| Crystal | Space group | System | Functional | Result |
|---|---|---|---|---|
| SrPt2Al5 | Immm | (103) surface | an ML model of the study of adsorption in HSE06+D4 (starting from r2SCAN's structures) | adsorption energy ΔE_H calculated with HSE06+D4 -0.5 eV |
| DyGa2Al | P-3m1, no. 164 | (10-10) face | an ML model of the study of adsorption in HSE06 (starting from r2SCAN's structures) | E_ads(F) from HSE06 -2.1 eV |
| MgPdIn3 | I4mm | (213) surface | an ML model of the study of adsorption in HSE06+D4 (starting from r2SCAN's structures) | energy of adsorption of NH3 from the D4-corrected HSE06 hybrid functional -0.9 eV |
| Li2Ca2SiTe | P2_1/c, no. 14 | (010) face | ML-DFT-r2SCAN | ΔE_ads(NH3) at the r²SCAN level -0.9 eV |
| Hf3Ni4Sb3Pd8 | P-1, no. 2 | (10-1) face | ML-DFT-r2SCAN | meta-GGA (r2SCAN) adsorption energy for *H -0.6 eV |
| RuRhIn2 | Fm-3m, no. 225 | (110) face | an ML model of the study of adsorption in HSE06 (starting from r2SCAN+rVV10's structures) | E_ads(H) from HSE06 -0.7 eV |
| RuGa6 | Fm-3m, no. 225 | (111) face | ML-DFT-r2SCAN | ΔE_ads(CO) at the r²SCAN level -1.4 eV |
| MnPdN2 | Pmc2_1, no. 26 | (110) face | ML-DFT-r2SCAN | meta-GGA (r2SCAN) adsorption energy for *H -0.7 eV |
| Mg3Pd20Si6 | Fm-3m, no. 225 | (111) face | ML-BEEF-vdW, on RPBE's structures | BEEF-vdW-computed energy of adsorption for CO -1.1 eV |
| Ti5Ir10Au3 | P4/mmm | (001) surface | ML-DFT-r2SCAN | meta-GGA (r2SCAN) adsorption energy for *O 2.4 eV |
| Y5Ga2Te | I4/mcm, no. 140 | (100) face | an ML model of the study of adsorption in HSE06 (starting from r2SCAN+rVV10's structures) | E_ads(H) from HSE06 -1.2 eV |
| NaLu2Se3 | P6_3/mmc, no. 194 | (20-21) face | ML-DFT-r2SCAN | meta-GGA (r2SCAN) adsorption energy for *H -0.5 eV |
| CoRh3O8 | Immm, no. 71 | (010) face | ML-DFT-r2SCAN | ΔE_ads(COOH) at the r²SCAN level -1.4 eV |
| Nb10Si6C | P-31m | (0001) surface | ML-RPBE | DFT (RPBE) adsorption energy for H* -0.8 eV |
| Sr4TiN4 | P-1 | (01-1) surface | an ML model of the study of adsorption in HSE06 (starting from r2SCAN's structures) | E_ads(O) from HSE06 -0.3 eV |
| Ag | Fm-3m | (100) surface | ML-RPBE | DFT (RPBE) adsorption energy for H* 0.4 eV |